Rough figures, taken from calculations and perturbed at random

We ran approximate r2SCAN on diffusion of interstitial B in TiO2 (titanium(IV) oxide) (space group P42/mnm) (rutile, 3+ charge state) and found that its migration barrier (along [0 0 1]) is 0.81 eV.
When diffusion of interstitial Mn in LaAlO3 (lanthanum aluminium oxide) (space group R-3c) (rhombohedral, neutral charge state, unpaired electrons: 1) is calculated with approximate r2SCAN, the migration barrier (along [1 2 -1]) is 1.92 eV.
We ran approximate r2SCAN on diffusion of interstitial Pt in MgO (magnesium monoxide) (space group Fm-3m) (rock-salt, 2+ charge state) and found that its migration barrier (in all three dimensions) is 0.9 eV.
We ran approximate r2SCAN on diffusion of interstitial P in BN (boron nitride) (space group P63/mmc) (hexagonal, 1- charge state) and found that its migration barrier (within the (0 0 1) plane) is 0.56 eV.
We ran approximate r2SCAN on diffusion of interstitial Ti in MoS2 (moly disulfide) (space group P63/mmc) (bulk 2H, 2+ charge state, unpaired electrons: 2) (remark: r2SCAN's barrier changed by -0.16 eV from the smaller supercell to the larger, so it may not be converged in the cell's size) and found that its migration barrier (within the (0 0 1) plane) is 0.97 eV.
We ran approximate r2SCAN on diffusion of interstitial Mo in LiTaO3 (lithium metatantalate) (space group R3c) (rhombohedral, 6+ charge state) (remark: In r2SCAN the search met a form with two or more host atoms on other elements' sites, 2.7 eV under the path's top; The lowest form's or the saddle's largest moves, in the smaller cell and then in HSE06, add up to over 0.8 Å, so HSE06's value is less sure) and found that its migration barrier (within the (0 0 1) plane) is 4.49 eV.
We ran approximate HSE06 on diffusion of interstitial Mg in SiO2 (silicon(IV) oxide) (space group P3221) (α-quartz, 2+ charge state) and found that its migration barrier (along [0 0 1]) is 0.05 eV.
We ran approximate r2SCAN on diffusion of interstitial Ni in WSe2 (tungsten(IV) selenide) (space group P63/mmc) (bulk 2H, neutral charge state) and found that its migration barrier (within the (0 0 1) plane) is 1.03 eV.
When diffusion of interstitial Fe in YF3 (yttrium(III) fluoride) (space group Pnma) (orthorhombic, neutral charge state, unpaired electrons: 2) is calculated with approximate r2SCAN (remark: The lowest form's or the saddle's largest moves, in the smaller cell and then in HSE06, add up to over 0.8 Å, so HSE06's value is less sure), the migration barrier (along [0 1 0]) is 0.33 eV.
We ran approximate r2SCAN on F migration by the interstitial mechanism in BAs (space group F-43m) (zinc-blende, charge +1) (remark: At the lowest form or the saddle a carrier is only weakly bound, and spreads over much of the supercell; The program warned of excitonic_instability at the lowest form or on the highest hop, so an electronic state may not be the lowest) and found that its migration barrier (in all three dimensions) is 1.48 eV.
We ran approximate r2SCAN on As-vacancy-assisted migration of As-site Sb in AlAs (aluminium arsenide) (space group F-43m) (zinc-blende, 1- charge state) and found that its migration barrier (in all three dimensions) is 2.69 eV.
When Mn migration by the interstitial mechanism in ZnTe (space group F-43m) (zinc-blende, charge +1, unpaired electrons: 4) is calculated with approximate HSE06, the migration barrier (in all three dimensions) is 0.34 eV.